Estimates, from a fitted model

ML-estimated Young's modulus [GPa]:
Mn₀.₉₈Pt₃.₀₂ is 234
MgGe₂S₅ (Cmcm) is 50
PrVWC₃ is 312
Ga₅Ni₄Pt is 135
Fe0.6Sc0.4PO4 is 139
V₀.₁Cr₀.₉N₀.₉₇ is 429
SiC₁.₀₁₇B₀.₀₁₂In₀.₀₀₃ is 420
NbC₀.₇₉₂N₀.₀₈₈ is 416